| Formula | Method | Remark | Interfacial work of separation [J/m²] |
|---|---|---|---|
| film of Ho2O2Se(01-11) on Cu2ZnSnS4(001), coincidence cell 2 | ML-r²SCAN+rVV10 | this method failed a lab check | 0.9 |
| film of TiO(20-1) on TaON(11-1) | ML-r²SCAN+rVV10 | this method failed a lab check | 2.7 |
| film of Pt5Se4(001) on Cu(111), coincidence cell 3 | ML-r²SCAN+rVV10 | this method failed a lab check | 1.9 |
| film of V2AlC(0001) on K(110), coincidence cell 3 | ML-r²SCAN+rVV10 | this method failed a lab check | 1.1 |
| Pm-3n W(100) on Fm-3m CdO(100) | ML-r²SCAN+rVV10 | this method failed a lab check | 3.0 |
| R-3 Y6WO12(11-20) on R-3m GeSb2Te4(0001) | ML-r²SCAN+rVV10 | this method failed a lab check | 0.4 |
| P63/mmc C(0001) on P63/mmc Ru(10-10) | ML-r²SCAN+rVV10 | this method failed a lab check | 1.1 |
| film of cubic TaN(100) on PrOBr(001) | ML-r²SCAN+rVV10 | this method failed a lab check | 0.5 |
| P4/nmm BiOCl(001) on P4/nmm BaZrN2(001) | ML-r²SCAN+rVV10 | this method failed a lab check | 0.5 |
| film of Ru(0001) on BaNiF6(11-20) | ML-r²SCAN+rVV10 | this method failed a lab check | 1.7 |
| film of Cr(111) on SrGeTeO6(0001) | ML-r²SCAN+rVV10 | this method failed a lab check | 1.7 |
| film of NaBr(100) on MnSb(10-10) | ML-r²SCAN+rVV10 | this method failed a lab check | 0.2 |
| film of BaO(100) on InGaO3(11-20) | ML-r²SCAN+rVV10 | this method failed a lab check | 1.6 |
| film of HoMg(100) on AlInAs2(100) [zincblende (110)] | ML-r²SCAN+rVV10 | this method failed a lab check | 2.4 |
| film of CrB(010) on YH2(111) | ML-r²SCAN+rVV10 | this method failed a lab check | 2.8 |
| film of ZrTe2(0001) on SrMg2Sb2(0001) | ML-r²SCAN+rVV10 | this method failed a lab check | 0.5 |
| film of PbS(100) on MgSiN2(100) | ML-r²SCAN+rVV10 | this method failed a lab check | 1.1 |
| film of cubic GeTe(110) on SnO2(100) | ML-r²SCAN+rVV10 | this method failed a lab check | 0.7 |
| film of Li2O(111) on GdAlO3(001) | ML-r²SCAN+rVV10 | this method failed a lab check | 1.0 |
| film of CuAu3(100) on orthorhombic CaTa2O6(001) | ML-r²SCAN+rVV10 | this method failed a lab check | 1.0 |
| Fm-3m Ir(111) on P63mc MoN(11-20), fit 4 | ML-r²SCAN+rVV10 | this method failed a lab check | 4.4 |
| film of AgScSe2(10-10) on CaWO4(112) | ML-r²SCAN+rVV10 | this method failed a lab check | 0.8 |
| film of hexagonal Si3N4(11-20) on Cu2HgSiS4(010) | ML-r²SCAN+rVV10 | this method failed a lab check | 1.1 |
| film of Mg(0001) on Mg4Ta2O9(0001) | ML-r²SCAN+rVV10 | this method failed a lab check | 0.7 |